Machine-learning estimates, not calculations

At the ML-estimated r²SCAN+rVV10 level, P-3m1 MgCl2(0001) on Fm-3m KBr(110) shows a separation work of 0.16 J/m².
At the ML-estimated r²SCAN+rVV10 level, P63/mmc Re(0001) on F-43m InSb(111)A (remark: this method failed a lab check: work of separation) shows a separation work of 2.2 J/m².
At the ML-estimated r²SCAN+rVV10 level, Ru(0001) [P63/mmc]/Bi4Se3(0001) [R-3m] shows a separation work of 2.26 J/m².
At the ML-estimated r²SCAN+rVV10 level, PbI2(0001) [P63mc] [4H polytype]/Si(111) [Fd-3m] shows a separation work of 0.47 J/m².